# Learned estimates of DFT results (not calculations)

When MgBe₂N₂ [P3̄m1] is calculated with ML-DD-RSH-CAM, the estimated electronic band gap is 6.45 eV.